Estimated by a model fitted to DFT

Formula  Symmetry  System  Method  Result
alpha-Al2O3  R-3c  Be interstitial adjacent to a vanadium interstitial  surrogate DFT-HSE06  binding energy (positive if they attract) (Be_i(+2) + vanadium_i(+2) → Be_i–vanadium_i(+4)) -1.14 eV
monoclinic HfO2  -  F on O's site next to La on Hf's site  surrogate HSE06  Fermi-level-dependent binding energy at the host's own trapped hole's level 0.08 eV
β-Ga2O3  -  nearest-neighbor pair of an O atom at an interstitial site and B on the Ga site  estimated HSE06  fixed-charge binding energy for B_Ga(0) + O_i(-2) → B_Ga–O_i(-2) 0.63 eV
3C-SiC  F-43m  Mg replacing a C atom paired with W at a C site  ML-predicted HSE06  binding energy of the 0 complex 2.08 eV
wurtzite GaN  P6_3mc, hexagonal  vanadium interstitial next to gallium-site manganese  ML-estimated HSE  binding energy (positive means attraction) for EF at the CBM 1.12 eV